Surrogate-model predictions

The first-neighbour pair formed by one Na atom in place of a host Zr atom and a single N atom replacing O in monoclinic ZrO2 was studied in ML-HSE06 (remark: shallow levels aren't counted), where its CBM-referenced depth of ε(+4/+3) equals 4.14 eV. Within surrogate HSE06, substitutional Sc on the Ga site next to Mn occupying one Ga site in zinc-blende GaAs (F-43m) is found to have a binding energy (positive if they attract) (Fermi level at mid-gap) of 0.05 eV.